Surrogate-model predictions

InGaAs$_{2}$(001) [zincblende (100)] on top of CuGaO$_{2}$(01$\bar{1}$2) by ML-estimated r²SCAN+rVV10 -> work of separation (WoS) 0.83 J m-2
Sn(101) on top of FeCo(110) by ML-estimated r²SCAN+rVV10 -> work of separation (WoS) 2.94 J m-2
ZnSnO$_{3}$(11$\bar{2}$0) on top of Sb$_{2}$S$_{3}$(100) by ML-estimated r²SCAN+rVV10 -> work of separation (WoS) 0.48 J m-2
C2/m NbSb2(001) on R-3m Ba2NF(0001) by ML-estimated r²SCAN+rVV10 (remark: this method failed a lab check: work of separation) -> work of separation (WoS) 1.06 J m-2
Mo-terminated Mo$_{3}$Si(001) with a Sr(001) overlayer by ML-estimated r²SCAN+rVV10 (remark: this method has passed no lab check, and failed one on pairs that react) -> interfacial cleavage energy 1.75 J m-2
P63/mmc Ti3Al(0001) on I4/mcm Ta2Ni(110) by ML-estimated r²SCAN+rVV10 -> work of separation (WoS) 5.04 J m-2
Y$_{4}$C$_{5}$(100) on top of V$_{2}$MoO$_{8}$(010) by ML-estimated r²SCAN+rVV10 (remark: this method failed a lab check: work of separation) -> work of separation (WoS) 3.7 J m-2
Pd$_{2}$Si(11$\bar{2}$1) on top of TbMg(111) by ML-estimated r²SCAN+rVV10 -> work of separation (WoS) 2.85 J m-2
Pm-3m NbO(100) on I4/mcm W5Si3(100) by ML-estimated r²SCAN+rVV10 -> work of separation (WoS) 3.1 J m-2
PbS(111) on top of KAuO$_{2}$(001) by ML-estimated r²SCAN+rVV10 -> work of separation (WoS) 0.27 J m-2
Ti$_{3}$AlC(100) on top of Ti$_{2}$AlN(0001) by ML-estimated r²SCAN+rVV10 -> work of separation (WoS) 4.24 J m-2
Ta$_{2}$Ni(211) on top of InGaSb$_{2}$(100) [zincblende (110)] by ML-estimated r²SCAN+rVV10 (remark: this method failed a lab check: work of separation) -> work of separation (WoS) 2.56 J m-2
TlBiS$_{2}$(0001) on top of Mg$_{2}$Sn(111) by ML-estimated r²SCAN+rVV10 -> work of separation (WoS) 0.34 J m-2
P-3m1 CaMg2N2(0001) on I41/amd CaCrO4(100) by ML-estimated r²SCAN+rVV10 -> work of separation (WoS) 0.95 J m-2
Im-3m Cs(110) on R-3c LaAlO3(11-20) by ML-estimated r²SCAN+rVV10 (remark: this method failed a lab check: work of separation) -> work of separation (WoS) 0.48 J m-2
P63/mmc Ti(10-11) on Fd-3m YRh2(110) by ML-estimated r²SCAN+rVV10 -> work of separation (WoS) 4.79 J m-2
β-gallia-type Al$_{2}$O$_{3}$(100) with a Ni(001) overlayer by ML-estimated r²SCAN+rVV10 (remark: this method failed a lab check: a work of adhesion's change between two substrates) -> interfacial cleavage energy 0.9 J m-2
ilmenite-type CaSnO$_{3}$(0001) on top of InSb(111)A by ML-estimated r²SCAN+rVV10 -> work of separation (WoS) 0.78 J m-2
NiCl$_{2}$(0001) on top of La$_{2}$GeI$_{2}$(0001) by ML-estimated r²SCAN+rVV10 -> work of separation (WoS) 0.19 J m-2
PrOI(001) on top of SiSe$_{2}$(010) by ML-estimated r²SCAN+rVV10 -> work of separation (WoS) 0.22 J m-2
TaO$_{2}$(100) on top of PrOI(001) by ML-estimated r²SCAN+rVV10 (remark: this method failed a lab check: work of separation) -> work of separation (WoS) 0.21 J m-2
Pm-3m ThRh3(110) on P-1 Nb2Se9(001) by ML-estimated r²SCAN+rVV10 (remark: this method failed a lab check: work of separation) -> work of separation (WoS) 2.34 J m-2
V$_{3}$B$_{4}$(001) on top of BAs(110) by ML-estimated r²SCAN+rVV10 (remark: this method failed a lab check: work of separation) -> work of separation (WoS) 2.95 J m-2
Ti$_{3}$SiC$_{2}$(0001) on top of BP(111)A by ML-estimated r²SCAN+rVV10 (remark: this method failed a lab check: work of separation) -> work of separation (WoS) 4.78 J m-2